Estimates, from a fitted model

Columns: ML-estimated phonon thermal conductivity [W/(m K)]; ML-estimated total thermal conductivity [W/(m K)]; ML-estimated bulk modulus [GPa]
Zr(Co$_3$Ge$_2$)$_2$ 4.71, 5.8, 179
EuAgSn 1.71, 1.94, 48.8
Eu$_2$Mn$_3$Cu$_9$P$_7$ 2.08, 4.39, 98
LaMg$_2$Bi$_2$ (No. 164) 4.80, 3.84, 40.8
Ti$_2$AuSb$_3$ 2.40, 11.9, 96
Nd$_{0.25}$S$_{0.75}$Co$_{1.71}$As$_2$ (No. 139) 4.70, 3.15, 124
BeGeP$_2$ 58, 56, 93
BaCu2GeTe4 0.87, 1.04, 36.0
Li$_{17}$Al$_4$ 3.40, 29.3, 20.2
Tb$_{0.77}$Er$_{0.23}$CuAs$_2$ (No. 129) 2.93, 14.7, 91
FeSi$_2$Te 7.1, 5.4, 82
NaCdP 1.66, 2.43, 46.3
CaSn$_2$As$_2$ 2.57, 2.17, 48.9
Ce$_{0.91}$Fe$_4$Sb$_{11.87}$As$_{0.1}$ (No. 204) 1.52, 1.90, 89
InP$_{0.96}$Sb$_{0.04}$ 33.6, 22.8, 68
HfPtBi 3.20, 4.65, 135